Machine-learning estimates, not calculations

[ML-HSE06] monoclinic HfO2 in P21/c, nearest-neighbor pair of interstitial Cu and an extra, interstitial C atom: pair binding energy at total charge -1 = 1.5 eV
[estimated HSE06] monoclinic ZrO2 in P21/c, Ba_Zr substitution next to germanium replacing a zirconium atom: reaction energy gain for Ba_Zr(+1) + Ge_Zr(0) → Ba_Zr–Ge_Zr(+1) = 1.41 eV
[estimated HSE06] monoclinic Ga2O3, Br replacing an O atom next to a Ti_Ga substitution: defect-pair binding energy for Br_O(+1) + Ti_Ga(+1) → Br_O–Ti_Ga(+2) = -0.61 eV
[ML-HSE06] 3C-SiC, Be at a Si site paired with a H atom at an interstitial site: binding energy of the neutral pair = 3.87 eV
[ML-estimated HSE06] wurtzite GaN in P63mc, substitutional Ag on the Ga site and Be occupying one Ga site on neighbouring sites: binding energy in the neutral charge state = 0.71 eV
[estimated HSE06] zinc-blende GaAs in F-43m, Cl-on-As substitution immediately neighbouring Hf substituting for Ga: complex binding energy for total charge +1 = 0.52 eV